Within an ML model of a dielectric-dependent hybrid + SOC, the NaTa<sub>0.25</sub>Sb<sub>0.75</sub>O<sub>3</sub>/BaTiO<sub>3</sub> interface, strained to Sr<sub>0.5</sub>Pb<sub>0.5</sub>Hf<sub>0.5</sub>Sn<sub>0.5</sub>O<sub>3</sub> (001) (remark: this method failed a lab check) is found to have a conduction band offset ΔE<sub>c</sub> (positive if lower in NaTa<sub>0.25</sub>Sb<sub>0.75</sub>O<sub>3</sub>) of 0.36 eV.
β-AlIn0.5Ga0.5O3/β-Al1.5Ga0.5O3 on β-AlGaO3(001) was studied in an ML model of a dielectric-dependent hybrid + SOC (remark: this method failed a lab check), where its conduction band offset ΔE<sub>c</sub> (positive if lower in β-AlIn<sub>0.5</sub>Ga<sub>0.5</sub>O<sub>3</sub>) equals 1.35 eV.
Within an ML model of a dielectric-dependent hybrid + SOC, the LaSc<sub>0.75</sub>In<sub>0.25</sub>O<sub>3</sub>/SrHfO<sub>3</sub> interface, strained to Sr<sub>0.5</sub>Pb<sub>0.5</sub>HfO<sub>3</sub> (001) (remark: this method failed a lab check) is found to have a conduction band offset ΔE<sub>c</sub> (positive if lower in LaSc<sub>0.75</sub>In<sub>0.25</sub>O<sub>3</sub>) of -0.44 eV.
the Ba<sub>0.5</sub>Sr<sub>0.5</sub>ZrO<sub>3</sub>/La<sub>0.5</sub>Y<sub>0.5</sub>LuO<sub>3</sub> interface, strained to K<sub>0.5</sub>Ag<sub>0.5</sub>TaO<sub>3</sub> (001) was studied in an ML model of a dielectric-dependent hybrid + SOC (remark: this method failed a lab check), where its conduction band offset ΔE<sub>c</sub> (positive if lower in Ba<sub>0.5</sub>Sr<sub>0.5</sub>ZrO<sub>3</sub>) equals 1.98 eV.
the PbSnO<sub>3</sub>/KNbO<sub>3</sub> interface, strained to Ba<sub>0.5</sub>Sr<sub>0.5</sub>TiO<sub>3</sub> (001) was studied in an ML model of a dielectric-dependent hybrid + SOC (remark: this method failed a lab check), where its conduction band offset ΔE<sub>c</sub> (positive if lower in PbSnO<sub>3</sub>) equals -0.72 eV.
the Ba<sub>0.5</sub>Sr<sub>0.5</sub>TiO<sub>3</sub>/BaSnO<sub>3</sub> interface, strained to Sr<sub>0.5</sub>Pb<sub>0.5</sub>Zr<sub>0.5</sub>Ti<sub>0.5</sub>O<sub>3</sub> (001) was studied in an ML model of a dielectric-dependent hybrid + SOC (remark: this method failed a lab check), where its conduction band offset ΔE<sub>c</sub> (positive if lower in Ba<sub>0.5</sub>Sr<sub>0.5</sub>TiO<sub>3</sub>) equals -0.62 eV.
the SrZrO<sub>3</sub>/BaZr<sub>0.75</sub>Hf<sub>0.25</sub>O<sub>3</sub> interface, strained to LaYO<sub>3</sub> (001) was studied in an ML model of a dielectric-dependent hybrid + SOC (remark: this method failed a lab check), where its conduction band offset ΔE<sub>c</sub> (positive if lower in SrZrO<sub>3</sub>) equals -0.43 eV.
Within an ML model of a dielectric-dependent hybrid + SOC, the AgNbO3–BiAlxSc1−xO3 (x = 0.25) heterointerface on NaNb0.75Sb0.25O3(001) (remark: this method failed a lab check) is found to have a conduction band offset ΔE<sub>c</sub> (positive if lower in AgNbO<sub>3</sub>) of 1.26 eV.